{"compound": "Lu2MgSe4", "space_group": "P4/mmm", "method": "ML-r²SCAN", "CBM effective mass [mₑ]": 0.34}
{"compound": "K1 Li2 Mn1 O2", "space_group": "P1̄, No. 2", "method": "ML-r²SCAN", "CBM effective mass [mₑ]": 0.94}
{"compound": "O22 Pr4 Sc5 Si4", "space_group": "P1̄, No. 2", "method": "ML-r2SCAN+U", "CBM effective mass [mₑ]": 10.7}
{"compound": "C₇H₅GaCl₂O₂", "space_group": "P1̄, No. 2", "method": "ML-r2SCAN+rVV10", "CBM effective mass [mₑ]": 6.3}
{"compound": "Cl6 Co1 Pt1", "space_group": "C2/c, No. 15", "method": "ML-r2SCAN+U+rVV10", "CBM effective mass [mₑ]": 5.8}
{"compound": "Rb2NpS3", "space_group": "C2/m", "method": "ML-r2SCAN+rVV10", "CBM effective mass [mₑ]": 13.5}
{"compound": "As2 Cs1 K3 Na2", "space_group": "P3m1, No. 156", "method": "ML-r2SCAN+rVV10", "CBM effective mass [mₑ]": 0.172}
{"compound": "Zr5Mo2W3O25", "space_group": "C2", "method": "ML-r2SCAN+rVV10", "CBM effective mass [mₑ]": 3.3}
{"compound": "Fe8 Mn1 Ni7 O16", "space_group": "P2₁, No. 4", "method": "ML-r2SCAN+U", "CBM effective mass [mₑ]": 2.45}
{"compound": "B2 O12 W3", "space_group": "Pbcn, No. 60", "method": "ML-r2SCAN+U", "CBM effective mass [mₑ]": 0.80}
{"compound": "H7 Lu7 Mo1 S9", "space_group": "P6̄m2, No. 187", "method": "ML-r²SCAN", "CBM effective mass [mₑ]": 1.21}
{"compound": "Br9 Pb3 Se1 Sn1 Y1", "space_group": "P1̄, No. 2", "method": "ML-r2SCAN+rVV10", "CBM effective mass [mₑ]": 0.66}
{"compound": "Bi16H36Ag2N4O5", "space_group": "C2", "method": "ML-r2SCAN+rVV10", "CBM effective mass [mₑ]": 0.47}
{"compound": "Cr1 Fe2 O7", "space_group": "P3₁, No. 144", "method": "ML-r2SCAN+U", "CBM effective mass [mₑ]": 5.9}
{"compound": "Ge4 S1 Te3", "space_group": "P2/c, No. 13", "method": "ML-r2SCAN+rVV10", "CBM effective mass [mₑ]": 0.182}
{"compound": "At1 Bi3 O4", "space_group": "P4/mmm, No. 123", "method": "ML-r²SCAN", "CBM effective mass [mₑ]": 0.202}
{"compound": "K4Ba3HgAu4S8", "space_group": "R32", "method": "ML-r2SCAN+rVV10", "CBM effective mass [mₑ]": 0.63}
{"compound": "Fr2B6H6", "space_group": "P21/c", "method": "ML-r²SCAN", "CBM effective mass [mₑ]": 0.82}
{"compound": "KTlIn2TeSe3", "space_group": "P21", "method": "ML-r2SCAN+rVV10", "CBM effective mass [mₑ]": 0.56}
{"compound": "Ac4 As1 Br1 O8 Si2", "space_group": "P2₁/m, No. 11", "method": "ML-r2SCAN+rVV10", "CBM effective mass [mₑ]": 1.14}
{"compound": "Ag1 Lu1 Se3", "space_group": "P3̄1m, No. 162", "method": "ML-r2SCAN+rVV10", "CBM effective mass [mₑ]": 0.42}
{"compound": "Ga1 In1 Te4 Tl2", "space_group": "I4̄2m, No. 121", "method": "ML-r2SCAN+rVV10", "CBM effective mass [mₑ]": 0.29}
{"compound": "C₂₄H₂₀N₂O₁₀", "space_group": "P1, No. 1", "method": "ML-r2SCAN+rVV10", "CBM effective mass [mₑ]": 7.5}
{"compound": "K1 O12 P4 Sm1", "space_group": "C2/c, No. 15", "method": "ML-r²SCAN", "CBM effective mass [mₑ]": 0.54}
{"compound": "In2Ga2Te3Se3", "space_group": "P23", "method": "ML-r2SCAN+rVV10", "CBM effective mass [mₑ]": 0.259}
{"compound": "Ca1 Cl8 K2 Th1", "space_group": "P2₁, No. 4", "method": "ML-r2SCAN+rVV10", "CBM effective mass [mₑ]": 31}
{"compound": "C₉H₁₀AgNO₂", "space_group": "P2₁, No. 4", "method": "ML-r2SCAN+rVV10", "CBM effective mass [mₑ]": 3.9}
{"compound": "Ba2 F6 Sr1", "space_group": "Immm, No. 71", "method": "ML-r²SCAN", "CBM effective mass [mₑ]": 0.56}
{"compound": "Br1 K2 N3", "space_group": "P4/mbm, No. 127", "method": "ML-r²SCAN", "CBM effective mass [mₑ]": 0.77}
{"compound": "C₁₄H₉Cl₂BrO₅", "space_group": "P1̄, No. 2", "method": "ML-r2SCAN+rVV10", "CBM effective mass [mₑ]": 7.4}
{"compound": "F5 La1 Zn1", "space_group": "Immm, No. 71", "method": "ML-r²SCAN", "CBM effective mass [mₑ]": 0.93}
{"compound": "RbSnSbTe3", "space_group": "P21/m", "method": "ML-r2SCAN+rVV10", "CBM effective mass [mₑ]": 0.266}